These calculated values have been blurred a little, so none is exact

We ran approximate DFT-HSE06 on the La-La pair (La(Hf)–La(Zr)) in HfZrO₄ [Pc] (chemically ordered alloy) and found that its E_bind (> 0 is attractive) for (La(Hf)–La(Zr))⁰ from La(Hf)⁰ + La(Zr)⁰ is 0.77 eV.